Estimates, from a fitted model

# ML-estimated band gap E_g [electron volts]
Cs2Hg3(GeSe4)2 | 2.07
ZnS0.52O0.48 | 2.96
Cr2.4In0.6GeTe2 | 0.55
BiCl2.4I0.6 | 2.60
Ni0.7Fe0.3O | 2.88
V1.5Zn3P0.5O8 | 3.13
Be0.58Zn0.42O | 5.80
Mg2As1.9P0.1O7 (space group C2/m) | 5.75
Cs2K2TiSe4 | 2.45
Al0.79In0.21Sb | 1.51
HfS0.1O1.9 | 5.19
In6Ga3Sb6Te3As | 0.58
LaGeNbO6 | 3.98
H7PN4 | 6.08
Mn0.2Sn0.8O | 1.76
K4Sn(PdI4)3 | 1.14
HgNd2ZnS5 (space group I4/mcm) | 2.26
MnCuSF | 2.54
Rb9Dy13O24 | 5.12
FeMnPt3O8 | 1.29
SmBiS2O8 (space group I-4m2) | 4.11
Hg0.92Mg0.08O | 2.23
Ba2AlAgS4 | 2.94
GaN0.99Sb0.01 | 2.99